Provenance: each value below was estimated by a machine-learned model emulating the named method, and none was calculated or measured. Some random noise has been added.

Using ML-predicted r2SCAN, we find that the segregation energy per dopant atom for the Zr_i defect at the boundary between Si (110) and a film of Pt$_{2}$Sn$_{3}$ (remark: an idealized interface) is -3.00 eV.
The ML-predicted HSE06 binding energy (positive if they attract) (between neutral defects) for the Cd-Ni pair (Cd(Ge)–Ni(i)) in diamond-cubic Ge is about 1.3 eV.
For a system consisting of Al_Sn–Ge_Sn in rutile tin dioxide, the ML-predicted HSE06 Eb for neutral defects (energy cost of separating the pair) is about 0.15 eV.
For the Ni_i defect at the interface that SiGe$_{3}$ (001) forms with amorphous SiO$_{2}$ (remark: an idealized interface; a learned potential made the glass), the interfacial dopant segregation energy at the ML-predicted r2SCAN level of theory is 0.0 eV.
The ML-predicted r2SCAN data give the interface segregation energy (referenced to the dopant inside the semiconductor, negative if the best interface site attracts it) for the molybdenum interstitial at the boundary between Si (001) and a film of amorphous Sn$_{0.6}$Zn$_{0.4}$O$_{1.6}$ (remark: an idealized interface; a learned potential made the glass) as 0.03 eV.
In the case of a dopant-vacancy complex of composition AsGa3V in Si-I, the cluster binding energy (isolated neutral vacancy and dopants minus the neutral cluster) from ML-predicted HSE06 is 5.68 eV.
Method: ML-predicted HSE06; property: binding energy of the added interstitial; structure: a single iron interstitial attached to a complex of one vacancy and four N on adjoining lattice sites in diamond cubic silicon (Fd-3m) (remark: all defects neutral); value: 0.56 eV.
Using ML-predicted HSE06, we find that the total cluster binding energy for the SiGaV cluster in diamond-cubic Ge (Fd-3m) (remark: all defects neutral) is about 0.8 eV.
Result for an interstitial Hf atom adjacent to a C-on-Ge substitution in zinc-blende Si<sub>0.5</sub>Ge<sub>0.5</sub> (an ordered alloy), ML-predicted HSE06 level, pairing energy (positive means attraction) for neutral defects: 0.26 eV.
